{"formula": "Ga3Rh2La", "sg": "P6/mmm, #191", "xc": "ML-DFT (r2SCAN)", "λ × ρ_0 [×10⁻¹⁶ Ω m²]": 12.6}
{"formula": "Fe2MnO4", "sg": "P4_2/mbc, #135", "case": "(210) face", "xc": "ML-r2SCAN+U", "predicted surface band gap [eV]": 0.90}
{"formula": "ScInTe3", "sg": "P2_1/m, #11", "xc": "ML-r2SCAN+rVV10", "highest Γ-point LO phonon wavenumber [cm-1]": 264}
{"formula": "K2TeS3", "sg": "Cc, #9", "case": "(010) face, from the bulk band edges", "xc": "ML-hybrid DFT (HSE06)", "EA [eV]": 2.10}